A fitted model's guesses for materials that may not exist (not simulated directly)

LiYF4(101)–Zn(0001) interface
functional: ML-r2SCAN+rVV10 with HSE06 band edges
Schottky barrier to the conduction band: 3.9 eV

yttrium copper oxide YCuO2 [No. 13], (11-1) facet
functional: ML-DFT-r2SCAN
surface energy per unit area: 0.8 J/m²

ZnSe0.5Te0.5/Cd0.5625Mg0.4375Se on Cd0.3125Mg0.6875Se0.5Te0.5(001)
functional: ML-HSE06 with spin–orbit coupling
remark: this method failed a lab check
valence band offset of ZnSe0.5Te0.5 with respect to Cd0.5625Mg0.4375Se: 0.9 eV

Si1−xGex (x = 0.3125)/Si1−xGex (x = 0.4375) heterojunction, (110) orientation, at the in-plane lattice constant of InP
functional: ML-HSE06 with spin–orbit coupling
remark: this method failed a lab check
valence band offset of Si0.6875Ge0.3125 with respect to Si0.5625Ge0.4375: -0.1 eV

Mg-Zr-Sn compound MgZr2Sn3 [No. 62], (010) facet
functional: ML-RPBE
E_ads of CO (RPBE): -1.1 eV

scandium iridium tungsten boride Sc2Ir5WB2 [No. 127]
functional: ML-DFT-r2SCAN
room-temperature resistivity: 52 uOhm cm

amorphous Si90Mg6Ti4 oxynitride with 39% N
functional: ML-DFT-HSE06
remark: a learned potential made the glass
estimated electronic gap counting tail states: 3.3 eV

copper magnesium aluminum telluride CuMgAlTe3 [No. 15], aluminum vacancy migration, ion charge: 1, path: the easiest
functional: ML-r2SCAN on a learned potential's paths
migration barrier: 1.0 eV